At the ML-r²SCAN with HSE06's shift level, a-Zn₀.₅₈Hf₀.₁₉Ge₀.₁₇Sr₀.₀₆O₁.₃₆ (remark: a learned potential made the glass; this method failed a lab check) shows an estimated Tauc band gap of 3.53 eV.
According to ML-r²SCAN with HSE06's shift, amorphous lanthanum aluminum oxynitride (La₀.₈₅Al₀.₁₅O₁.₁₆₇N₀.₂₂₂) (remark: a learned potential made the glass; this method failed a lab check) has an estimated Tauc band gap of 3.34 eV.
At the ML-r²SCAN with HSE06's shift level, amorphous Hf13S59Se28 (remark: a learned potential made the glass; this method failed a lab check) shows an estimated Tauc band gap of 1.81 eV.
At the ML-r²SCAN with HSE06's shift level, a-Si₀.₈Mg₀.₂O₁.₈ (remark: a learned potential made the glass; this method failed a lab check) shows an estimated Tauc band gap of 6.66 eV.